formula  space group  case  theory  ionization energy [eV]
At3 Co1 H7 Na9  I4/mmm  (1 0 0) slab, from the bulk band edges  ML-HSE06  3.89
MgAl2O4  Fd-3m  (110) surface, from the bulk band edges  ML-r2SCAN  7.10
Ga2 N7 Si2 Sn1 Y1 Zn1  P-1  (-1 1 1) slab, from the bulk band edges  ML-HSE06  5.09
Gd2 Mg1 O4  Fd-3m  (1 1 1) slab, from the bulk band edges  ML-HSE06  4.45
BaAl4O7  C2/c  (001) surface, from the bulk band edges  ML-HSE06  6.91
Ca3 N1 P1  Pm-3m  (1 0 0) slab, from the bulk band edges  ML-r2SCAN  2.30
B2 Cs1 O6 Sb1  Pmn21  (0 1 0) slab, from the bulk band edges  ML-r2SCAN  6.47
Bi2 Co1 O6 Tc1  C2/c  (0 1 0) slab, from the bulk band edges  ML-r2SCAN  4.74
Ca3 Lu3 Mg2 O18 Sc4  Pm  (0 1 0) slab, from the bulk band edges  ML-r²SCAN+U  5.89
lanarkite (monobasic lead sulfate)  -  (1 1 0) slab, from the bulk band edges  ML-HSE06  6.27
Al2SeS2  I41md  (112) surface, from the bulk band edges  ML-r²SCAN+rVV10  6.26
Bi2 O7 Si2  C2/m  (1 1 0) slab, from the bulk band edges  ML-r2SCAN  6.27